Estimates, from a fitted model

Columns: ML-estimated band gap [eV]; ML-estimated Debye temperature [kelvin]
Ag₉Bi₄Rb₄S₁₂: 1.42 162
GeN₂Sr (Cmce): 3.32 401
Ba3PrNb3O12: 3.98 385
aluminum thallium telluride (AlTlTe₂) (I4̄2d): 1.37 151
Bi₂Se₂.₇₃O₀.₂₇: 0.44 168
Ge0.21Pt0.79O2: 1.75 430
GeMnS: 1.08 320
Ce₂I₁₈O₅₃Rb₈: 2.56 205
Cs2InAgBr5.98Cl0.02: 2.35 145
Mo₀.₆₉W₀.₃₁S₁.₇Se₀.₃: 1.88 291
ZnO₀.₈Se₀.₂: 2.51 369
As₂Pd₃S₈: 1.85 186
Cu3PS2.35Se1.65: 1.87 301
CsSrH3: 4.52 222
potassium neodymium titanium oxide (KNdTiO₄): 3.94 455
CsHf₀.₆₂O₆S₁.₃₈: 6.51 268
CrHf₂S₁₀Sn₂Tl: 1.21 231
SrAs₂H₁₂C₅F₂O₁₁: 4.94 291
NaAg0.7Li0.3ZnS2: 2.57 274
Cs₄Ge₂MgSe₆: 2.39 143
C₄K₂O₄Zn: 3.65 323
thallium yttrium tantalum sulfide (Tl₂.₉₅Y₀.₀₅TaS₄): 2.23 116
S₀.₀₁Se₀.₉₉: 1.93 149
potassium samarium tantalum sulfide (KSmTa₂S₇): 1.38 213
lithium rubidium potassium sulfide (Li₀.₉₆Rb₀.₀₄KS): 3.88 345
KNd0.2Eu0.8S2: 1.89 241
strontium neodymium titanium oxide (SrNd₄Ti₄O₁₅): 3.71 507
BrMn₂O₆Sb₃: 2.50 247
AgCl₂Cs₂I: 3.74 117
O₈PRuSe₂ (P2₁/c): 2.29 345
Al2In2NiH18C8: 3.29 283
Ag₆As₂Cd₃S₁₁: 1.94 204